Machine-learning estimates, not calculations

surrogate r²SCAN+rVV10 predicts that a film of Cu₂ZnGeTe₄(001) [I4̄] on Ba₃In₂O₆(001) [I4/mmm] has a work of separation of 0.97 J/m².
surrogate r²SCAN+rVV10 gives a film of La(110) [Fm3̄m] on TiSi₂(021) [Cmcm] a work of separation of 2.84 J/m².
surrogate r²SCAN+rVV10 predicts that a film of Xe(100) [Fm3̄m] on Ga₄GeO₈(001) [C2/m] has a work of separation of 0.23 J/m².
surrogate r²SCAN+rVV10 gives a film of FePt(100) [P4/mmm] on ZrW₂(100) [Fd3̄m] a work of separation of 5.08 J/m².
surrogate r²SCAN+rVV10 gives a film of LaSe(100) [Fm3̄m] on ZrB₂(0001) [P6/mmm] a work of separation of 2.72 J/m².
surrogate r²SCAN+rVV10 gives P63/mmc Cr2AlC(0001) on P6222 TaGe2(0001) a work of separation of 5.2 J/m².
surrogate r²SCAN+rVV10 predicts that a film of BaNb₄O₆(001) [P4/mmm] on NiS(112̄0) [R3m] has a work of separation of 1.42 J/m².
surrogate r²SCAN+rVV10 predicts that a film of CuAl(112̄) [C2/m] on LaMg₂(110) [Fd3̄m] has a work of separation of 2.61 J/m².
surrogate r²SCAN+rVV10 gives P6/mmm ZrB2(0001) on Fm-3m Li2Se(111) (remark: this method failed a lab check: work of separation) a work of separation of 0.86 J/m².
surrogate r²SCAN+rVV10 predicts that a film of ThN(100) [Fm3̄m] on TiAl₃(112) [I4/mmm] has a work of separation of 2.27 J/m².
surrogate r²SCAN+rVV10 predicts that a film of Te₂O₅(001) [P2₁] on Li₃Sb(111) [Fm3̄m] has a work of separation of 1.29 J/m².
surrogate r²SCAN+rVV10 predicts that a film of Fe₃Al(100) [Fm3̄m] on Cu(111) [Fm3̄m] has a work of separation of 3.14 J/m².
surrogate r²SCAN+rVV10 gives P-62m TaN(10-10) on R-3 ZnGeO3(0001) (remark: this method failed a lab check: work of separation) a work of separation of 2.57 J/m².
surrogate r²SCAN+rVV10 predicts that a film of Ag₃Sn(021) [Pmmn] on Ti₅Te₄(110) [I4/m] has a work of separation of 0.85 J/m².
surrogate r²SCAN+rVV10 gives rutile-type TiO₂(101) covered by Fe(110) (remark: this method failed a lab check: a work of adhesion's change between two substrates) a work of separation of 1.97 J/m².
surrogate r²SCAN+rVV10 predicts that Ni(111) on MoSi-ended Mo3Si(001) (A15 structure) (remark: this method has passed no lab check, and failed one on pairs that react) has a work of separation of 4.62 J/m².
surrogate r²SCAN+rVV10 gives a film of Li(100) [Im3̄m] on HfSiS(001) [P4/nmm] a work of separation of 1.13 J/m².
surrogate r²SCAN+rVV10 predicts that a film of RbHgF₃(110) [Pm3̄m] on Na₃OCl(110) [Pm3̄m] has a work of separation of 1.33 J/m².
surrogate r²SCAN+rVV10 gives a film of YIr₂(111) [Fd3̄m] on ZrNi₃(0001) [P6₃/mmc] a work of separation of 4.29 J/m².
surrogate r²SCAN+rVV10 predicts that a film of TeO₂(101) [P4₁2₁2] on Na₄OI₂(001) [I4/mmm] has a work of separation of 0.45 J/m².
surrogate r²SCAN+rVV10 gives Im-3m Cr(100) on Fm-3m NaI(100) (remark: this method failed a lab check: work of separation) a work of separation of 0.38 J/m².
surrogate r²SCAN+rVV10 gives a film of Ta(110) [Im3̄m] on Cu₃Sn(100) [Pmmn] a work of separation of 3.64 J/m².
surrogate r²SCAN+rVV10 predicts that Pnnm PtGe2(101) on P63/mmc BaAgP(10-10) (remark: this method failed a lab check: work of separation) has a work of separation of 1.09 J/m².
surrogate r²SCAN+rVV10 predicts that a film of Nb₂O₅(100) [C2/c] on RbLuS₂(101̄4) [R3̄m] has a work of separation of 0.73 J/m².
surrogate r²SCAN+rVV10 predicts that R-3m Y2C(0001) on Pm-3n Nb3Sn(110) has a work of separation of 2.49 J/m².
surrogate r²SCAN+rVV10 gives Pm-3m BaMoO3(111) on P63/mmc MgMoN2(0001) (remark: this method failed a lab check: work of separation) a work of separation of 3.22 J/m².
surrogate r²SCAN+rVV10 predicts that a film of BaSi₂O₅(100) [Pnma] on BaF₂(111) [Fm3̄m] has a work of separation of 0.35 J/m².
surrogate r²SCAN+rVV10 gives a film of K₂SnCl₆(110) [Fm3̄m] on SiO₂(100) [P4₁2₁2] a work of separation of 1.19 J/m².
surrogate r²SCAN+rVV10 gives a film of ZnS(111)B [F4̄3m] on NaTmS₂(0001) [R3̄m] a work of separation of 0.85 J/m².
surrogate r²SCAN+rVV10 gives a film of Ga(001) [Cmce] on NbGa₃(112) [I4/mmm] a work of separation of 1.77 J/m².
surrogate r²SCAN+rVV10 gives a film of Ag(111) [Fm3̄m] on BiOF(001) [P4/nmm] (remark: this method failed a lab check: work of separation) a work of separation of 0.59 J/m².
surrogate r²SCAN+rVV10 predicts that a film of PrCd(111) [Pm3̄m] on CaHI(001) [P4/nmm] (remark: this method failed a lab check: work of separation) has a work of separation of 0.32 J/m².